Estimated by a model fitted to DFT

ML-predicted HSE06 gives Sc on Ge's site next to a vacancy of Ge in α-quartz GeO2 (P3121) a pairing energy ((Sc_Ge-v_Ge)^• from Sc_Ge^• + v_Ge^×, energy cost of separating the pair) of 2.99 eV.
estimated HSE06 predicts that the As–B complex (As_N–B_Si) in β-Si3N4 (P63/m, no. 176) has a pairing energy (Fermi level at the conduction band minimum, energy cost of separating the pair) of 0.57 eV.
ML-predicted HSE06 gives potassium incorporated on the zinc sublattice neighboring a zinc vacancy defect in OZn a pairing energy ((K_Zn-v_Zn)^• from K_Zn^• + v_Zn^×, energy cost of separating the pair) of 2.53 eV.
surrogate HSE06 gives Re on La's site next to S on O's site in rhombohedral LaAlO3 (R-3c) a pairing energy ((Re_La-S_O)′′ from Re_La′′ + S_O^×, energy cost of separating the pair) of 1.14 eV.
ML-HSE06 gives the Si–Sn complex (Si_Sn–Sn_O) in rutile SnO2 a pairing energy (Fermi level in the middle of the gap, energy cost of separating the pair) of 2.19 eV.
ML-predicted HSE06 predicts that Ag on C's site next to P on C's site in 4H-SiC (P63mc) has a pairing energy ((Ag_C-P_C)^•• from Ag_C^• + P_C^•, energy cost of separating the pair) of -0.17 eV.
surrogate HSE06 gives interstitial F next to interstitial Fe in diamond cubic Si (Fd-3m) a pairing energy ((F_i-Fe_i)^× from F_i′ + Fe_i^•, energy cost of separating the pair) of 1 eV.
ML-HSE06 predicts that the Sn–Zr complex (Sn_Ga–Zr_Ga) in zinc-blende GaAs has a pairing energy ((Sn_Ga-Zr_Ga)^× from Sn_Ga^• + Zr_Ga^• + 2 e⁻, energy cost of separating the pair) of -0.26 eV.
ML-predicted HSE06 gives the Ag–Fe complex (Ag_Hf–Fe_Hf) in monoclinic HfO2 (P21/c, no. 14) a pairing energy (neutral defects, energy cost of separating the pair) of 0.6 eV.
estimated HSE06 predicts that the N–Li complex (N_O–Li_i) in wurtzite BeO has a pairing energy ((N_O-Li_i)′′ from N_O′ + Li_i′, energy cost of separating the pair) of -0.21 eV.
ML-HSE06 predicts that a defect pair of substitutional vanadium and substitutional vanadium in diamond (C) has a pairing energy ((vanadium_C-vanadium_C)^× from vanadium_C^× + vanadium_C^×, energy cost of separating the pair) of 1.76 eV.
ML-estimated HSE06 gives the Se–H complex (Se_O–H_i) in monoclinic ZrO2 a pairing energy (Fermi level in the middle of the gap, energy cost of separating the pair) of 0.28 eV.
surrogate HSE06 gives the Sb–Ti complex (Sb_Ga–Ti_Ga) in wurtzite GaN (P63mc, no. 186) a pairing energy ((Sb_Ga-Ti_Ga)^••• from Sb_Ga^•• + Ti_Ga^•, energy cost of separating the pair) of -0.84 eV.
ML-predicted HSE06 predicts that the Ti–Zn complex (Ti_Y–Zn_Y) in cubic Y2O3 (Ia-3, no. 206) has a pairing energy (Fermi level at the conduction band minimum, energy cost of separating the pair) of -0.28 eV.
estimated HSE06 predicts that the Re–vacancy complex (Re_Si–v_Si) in sinoite (Si2N2O) has a pairing energy ((Re_Si-v_Si)^•• from Re_Si^• + v_Si^•, energy cost of separating the pair) of 0.7 eV.
ML-predicted HSE06 gives the C–Zn complex (C_N–Zn_Al) in wurtzite AlN (P63mc, no. 186) a pairing energy (neutral defects, energy cost of separating the pair) of 1.06 eV.
ML-HSE06 predicts that interstitial Cl next to interstitial Ni in bixbyite In2O3 (Ia-3) has a pairing energy (neutral defects, energy cost of separating the pair) of 0.27 eV.
surrogate HSE06 predicts that the Si–O complex (Si_Ga–O_i) in InGaZnO4 (P2/m, no. 10) (ordered alloy structure) has a pairing energy ((Si_Ga-O_i)^• from Si_Ga^• + O_i^×, energy cost of separating the pair) of 0.21 eV.
ML-estimated HSE06 predicts that the Hf–Ni complex (Hf_B–Ni_i) in c-BAs has a pairing energy (Fermi level in the middle of the gap, energy cost of separating the pair) of 0.11 eV.
estimated HSE06 predicts that C on O's site next to a vacancy of Si in alpha-quartz SiO2 (P3221) has a pairing energy (Fermi level at the conduction band minimum, energy cost of separating the pair) of -3.27 eV.
ML-predicted HSE06 predicts that La on Hf's site next to Re on Si's site in HfSiO4 (I41/amd) has a pairing energy (neutral defects, energy cost of separating the pair) of 4.35 eV.
surrogate HSE06 predicts that the Br–Sr complex (Br_O–Sr_Zr) in ordered Hf0.5Zr0.5O2 (Pc, no. 7) (ordered alloy structure) has a pairing energy ((Br_O-Sr_Zr)^•••• from Br_O^••• + Sr_Zr^•, energy cost of separating the pair) of 0.7 eV.
ML-estimated HSE06 predicts that the Cl–Sc complex (Cl_S–Sc_Zn) in zinc-blende ZnS (F-43m, no. 216) has a pairing energy ((Cl_S-Sc_Zn)^• from Cl_S^• + Sc_Zn^×, energy cost of separating the pair) of 0.33 eV.
surrogate HSE06 predicts that the Al–Hf complex (Al_Ti–Hf_Ti) in rutile TiO2 (P42/mnm, no. 136) has a pairing energy ((Al_Ti-Hf_Ti)^× from Al_Ti^× + Hf_Ti^×, energy cost of separating the pair) of 0 eV.